- Cs3Na2LiFeP17 in P1, temperature: 300: ML-DFT-r2SCAN average lattice thermal conductivity κL at 300 K without isotope scattering (Boltzmann transport equation, r2SCAN) 0.35 W/mK
- BiGaTeO6 in P-31c, absolute temperature 300 K: ML-r²SCAN+U lattice thermal conductivity κ_pure of isotopically pure material 5.3 W/mK
- Cs10AgBi4Pd in Cc, temperature: 300: ML-r²SCAN+rVV10 average lattice thermal conductivity κL at 300 K without isotope scattering (Boltzmann transport equation, r2SCAN) 0.241 W/mK
- HfTeS3 in Pnma, temperature: 300: ML-r²SCAN+rVV10 average lattice thermal conductivity κL at 300 K without isotope scattering (Boltzmann transport equation, r2SCAN) 3.5 W/mK